Surrogate-model predictions

When orthorhombic W2C (111)/bcc Mo (100) is calculated with estimated r2SCAN+rVV10, the ideal work of separation is 5.7 J/m^2.

When orthorhombic AuSn4 (010)/rock-salt TbAs (100) is calculated with estimated r2SCAN+rVV10, the ideal work of separation is 0.8 J/m^2.

When hexagonal Hf (10-10)/rock-salt TbTe (100) is calculated with estimated r2SCAN+rVV10, the ideal work of separation is 1.8 J/m^2.

We ran estimated r2SCAN+rVV10 on tetragonal TiAl3 (101)/tetragonal Ti5Te4 (110) and found that its ideal work of separation is 1.6 J/m^2.

We ran estimated r2SCAN+rVV10 on SnO2-terminated BaSnO3 (001) with a Sb (0001) overlayer (remark: this method failed a lab check: a work of adhesion's change between two substrates) and found that its ideal work of separation is 0.6 J/m^2.

When cubic La (100)/hexagonal Pd2Ge (11-21) is calculated with estimated r2SCAN+rVV10, the ideal work of separation is 2.8 J/m^2.

We ran estimated r2SCAN+rVV10 on RhSi (110) with a CuZn (110) overlayer (remark: this method has passed no lab check, and failed one on pairs that react) and found that its ideal work of separation is 2.6 J/m^2.

We ran estimated r2SCAN+rVV10 on trigonal Zr5Te6 (10-10)/monoclinic Ir4Si5 (001) and found that its ideal work of separation is 1.9 J/m^2.

We ran estimated r2SCAN+rVV10 on hcp Os (10-11)/rhombohedral KSmS2 (10-11) (remark: this method failed a lab check: work of separation) and found that its ideal work of separation is 1.5 J/m^2.

When hexagonal ScB2 (10-11)/hexagonal BeO (11-20) is calculated with estimated r2SCAN+rVV10 (remark: this method failed a lab check: work of separation), the ideal work of separation is 0.7 J/m^2.

When P4/mmm MnPd(101) on C2/m Pt3Si(10-1) is calculated with estimated r2SCAN+rVV10, the ideal work of separation is 3.4 J/m^2.

When B2 HoRh (100)/rhombohedral LiTaO3 (11-20) is calculated with estimated r2SCAN+rVV10 (remark: this method failed a lab check: work of separation), the ideal work of separation is 2.1 J/m^2.

We ran estimated r2SCAN+rVV10 on pyroxene-type BiGaO3 (001)/orthorhombic TiP2S6 (100) and found that its ideal work of separation is 0.3 J/m^2.

We ran estimated r2SCAN+rVV10 on fcc Al (110)/cubic RhSi (100) and found that its ideal work of separation is 2.2 J/m^2.

We ran estimated r2SCAN+rVV10 on tetragonal Ba2PbO4 (001)/tetragonal MgSiAs2 (001) and found that its ideal work of separation is 1.3 J/m^2.

We ran estimated r2SCAN+rVV10 on Pnnm RuSb2(110) on R-3m RbTbSe2(10-14) and found that its ideal work of separation is 0.4 J/m^2.

When orthorhombic MoP2 (010)/antifluorite Ir2P (111) is calculated with estimated r2SCAN+rVV10, the ideal work of separation is 2.5 J/m^2.

We ran estimated r2SCAN+rVV10 on orthorhombic V6Si5 (011)/C15 NdPt2 (110) and found that its ideal work of separation is 3.4 J/m^2.

We ran estimated r2SCAN+rVV10 on hexagonal K3As (0001)/hexagonal MoSe2 (0001) and found that its ideal work of separation is 0.4 J/m^2.

When Fm-3m Co2MnAl(110) on P42/mnm SnO2(110) is calculated with estimated r2SCAN+rVV10 (remark: this method failed a lab check: work of separation), the ideal work of separation is 2 J/m^2.

When trigonal Ho2O2Se (0001)/anti-PbCl2-type Cs2S (001) is calculated with estimated r2SCAN+rVV10, the ideal work of separation is 0.3 J/m^2.

We ran estimated r2SCAN+rVV10 on MAX-phase Zr2InN (0001)/cubic ZrRu (110) and found that its ideal work of separation is 3.9 J/m^2.

We ran estimated r2SCAN+rVV10 on Pm-3m LaB6(111) on I-4 Ti3Ge(101) and found that its ideal work of separation is 2.9 J/m^2.

When CsCl-type LiTl (100)/rhombohedral B (01-12) is calculated with estimated r2SCAN+rVV10 (remark: this method failed a lab check: work of separation), the ideal work of separation is 2.3 J/m^2.

When L12 VRh3 (110)/tetragonal CuGaSe2 (110) is calculated with estimated r2SCAN+rVV10 (remark: this method failed a lab check: work of separation), the ideal work of separation is 2.6 J/m^2.

When trigonal CaMg2Bi2 (0001)/orthorhombic LiC (011) is calculated with estimated r2SCAN+rVV10, the ideal work of separation is 0.8 J/m^2.

When tetragonal Dy2O2Te (103)/cubic SiGe (110) is calculated with estimated r2SCAN+rVV10, the ideal work of separation is 1.3 J/m^2.

When orthorhombic Co2Si (101)/TiSi2 (010) (Cmcm) is calculated with estimated r2SCAN+rVV10, the ideal work of separation is 4.8 J/m^2.

We ran estimated r2SCAN+rVV10 on WO3 (−101) with a Hf (0001) overlayer (remark: this method failed a lab check: a work of adhesion's change between two substrates) and found that its ideal work of separation is 2.4 J/m^2.

When bcc V (110)/cubic ZnS (110) is calculated with estimated r2SCAN+rVV10 (remark: this method failed a lab check: work of separation), the ideal work of separation is 2.6 J/m^2.

We ran estimated r2SCAN+rVV10 on tetragonal CsN3 (110)/α-Li3N (10-10) and found that its ideal work of separation is 0.3 J/m^2.

When P63/mmc CuS(0001) on P6222 NbSi2(0001) is calculated with estimated r2SCAN+rVV10, the ideal work of separation is 2.1 J/m^2.